Surrogate-model predictions for materials that may not exist (not calculations)

K₃YV₂O₈ (P2₁/m, #11), (101̄)-oriented surface, from the bulk band edges | ML-r2SCAN meta-GGA | electron affinity 2.15 eV
CuInSiS₄ (I4̄, #82), (110)-oriented surface, from the bulk band edges | ML-HSE06 hybrid DFT | electron affinity 4.08 eV
NaHCl₂ (I4̄m2, #119), (001)-oriented surface, from the bulk band edges | ML-HSE06 hybrid DFT | electron affinity 1.41 eV
LiBaLaS₃ (Pnma, #62), (103)-oriented surface, from the bulk band edges | ML-r2SCAN+rVV10 | electron affinity 2.92 eV
MgF₃ (R3̄, #148), (011̄2)-oriented surface, from the bulk band edges | ML-HSE06 hybrid DFT | electron affinity 6.50 eV
CaAl₂As₂ (R3̄m, #166), (101̄4)-oriented surface, from the bulk band edges | ML-r2SCAN meta-GGA | electron affinity 2.86 eV
KAg2TaSe4 (Cc), (001) surface, from the bulk band edges | ML-HSE06 hybrid DFT | electron affinity 2.79 eV
SbBrSe (C2/m, #12), (100)-oriented surface, from the bulk band edges | ML-r2SCAN+rVV10 | electron affinity 4.37 eV
MgSiP₂ (I4̄2d, #122), (112)-oriented surface, from the bulk band edges | ML-r2SCAN meta-GGA | electron affinity 4.08 eV
TbV₃Fe₄O₁₂ (Im3̄, #204), (211)-oriented surface, from the bulk band edges | ML-r2SCAN+U (remark: 4f levels left out) | electron affinity 4.33 eV
EuBr₂ (Pnma, #62), (100)-oriented surface, from the bulk band edges | ML-r2SCAN+rVV10 | electron affinity 3.26 eV
Pb₅Mo₂O₁₀ (Cc, #9), (010)-oriented surface, from the bulk band edges | ML-HSE06 hybrid DFT | electron affinity 2.67 eV
EuBiO4 (C2/c), (310) surface, from the bulk band edges | ML-HSE06 hybrid DFT | electron affinity 5.78 eV
BeSiAs₂ (I4̄2d, #122), (001)-oriented surface, from the bulk band edges | ML-r2SCAN meta-GGA | electron affinity 4.28 eV
Cd₂ScSbO₆ (P2₁/c, #14), (010)-oriented surface, from the bulk band edges | ML-HSE06 hybrid DFT | electron affinity 3.89 eV
YIn2(BO3)3 (P-3c1), (01-12) surface, from the bulk band edges | ML-HSE06 hybrid DFT | electron affinity 2.65 eV